Estimates from a network trained on simulations for possibly hypothetical materials.

bilayer CrSiTe3 by ML-r²SCAN+rVV10 (remark: this method failed a lab check) -> work of separation 0.274 J m-2
two-layer LuOCl slab by ML-r²SCAN+rVV10 (remark: this method failed a lab check) -> work of separation 0.295 J m-2